Approximate values from a learned model for real and hypothetical materials (not calculations)

We ran ML-r2SCAN+rVV10 with HSE06 band edges on interstitial Al in Sr3AlP3 (Cmce) (in the growth that favours it most) (remark: further charges may be stable) and found that its defect formation energy ΔH_D,q (q = +1, E_F = E_V) is 1.11 eV.